# Properties predicted by machine learning for real and hypothetical materials (not calculations)

Q: What does ML-r2SCAN+U give for MgTi2O(PO4)2 (Pnma)?
A: The hole mass is 11 m_e.

Task: estimate the ML model of a calculation of effective masses (r2SCAN on HSE06's structure, without spin-orbit coupling) result for CrSi2O5 (Pnma, #62).
Answer: avg. mh* 19 m_e

Q: What does ML-r2SCAN+rVV10 give for Cs2KMgBr5 (Immm, #71)?
A: The hole mass is 2.3 m_e.

Task: estimate the ML-r2SCAN+rVV10 result for ordered In0.25Ga0.75Sb (R3, #146).
Answer: hole mass 0.30 m_e

Q: What does ML-r²SCAN give for HfBe2Zn2N4 (P-1, #2)?
A: The hole mass is 1.0 m_e.

Q: What does ML-r2SCAN+rVV10 give for Na2SrTh2N4 (P21, #4)?
A: The hole mass is 1.6 m_e.

Task: estimate the ML-r²SCAN result for Sr4CaHf5O15 (Cmmm).
Answer: hole mass 2.3 m_e

Q: What does ML-r²SCAN give for Sr9ZrGe6S27O18 (P21, #4)?
A: The hole mass is 12 m_e.

Q: What does ML-r²SCAN give for Ag2AsSe3 (P-1)?
A: The hole mass is 1.1 m_e.

Task: estimate the ML-r²SCAN result for Na4Be2SnPt6O18·2H2O (C2/c, #15).
Answer: hole mass 4 m_e

Q: What does ML-r2SCAN+rVV10 give for C7H9FO2 (C2/c, #15)?
A: The hole mass is 8 m_e.

Task: estimate the ML-r²SCAN result for Gd4Al4O11 (P1, #1).
Answer: hole mass 1.1 m_e

Q: What does ML-r²SCAN give for huntite-type GAB?
A: The hole mass is 8 m_e.

Q: What does ML-r2SCAN+rVV10 give for Rb7Co4S8 (Im-3m)?
A: The hole mass is 9 m_e.

Q: What does ML-HSE06 with spin-orbit coupling where it matters, averaged at 300 K, over all directions give for Ga3AsSe3 (P2221, #17) (carriers: holes)?
A: The average hole effective mass (HSE06) is 0.7 m_e.

Task: estimate the ML-r2SCAN+rVV10 result for HfBr3I (P-3, #147).
Answer: hole mass 2.1 m_e